{"formula": "La3TaO6", "sg": "P-1", "xc": "ML-r²SCAN+U", "E_form [eV/atom]": -3.5}
{"formula": "Ta2Se3(10-1)/CaCrO4(101) interface", "xc": "ML-r²SCAN+rVV10", "remark": "this method failed a lab check", "work of separation per unit area [J/m^2]": 0.4}
{"formula": "AlMg2AgS4", "sg": "No. 121", "case": "vacancy-mediated silver self-diffusion, ion charge: 1, path: the easiest", "xc": "ML-HSE06 on a learned potential's paths", "migration barrier Em [eV]": 1.3}
{"formula": "TaTe4(100)/Bi2O2Se(112) Schottky contact", "xc": "ML-r²SCAN+rVV10 with HSE06 band edges", "remark": "this method failed a lab check", "φBn [eV]": 0.3}